Compound; Theory; Remark; Electron barrier from the first layer into the second [eV]
InP/AlAs0.0625Sb0.9375 on InAs(001); ML-HSE06+SOC; this method failed a lab check; 0.94
InGaAs (In fraction 0.625)–AlSb heterointerface (substrate: AlAs0.25Sb0.75(110)); ML-HSE06+SOC; this method failed a lab check; 1.25
AlAs0.8125P0.1875/Al0.25Ga0.75As on InP(110); ML-HSE06+SOC; this method failed a lab check; -0.33
AlAsP (P fraction 0.75)–AlP heterointerface (substrate: InAs(001)); ML-HSE06+SOC; this method failed a lab check; -0.04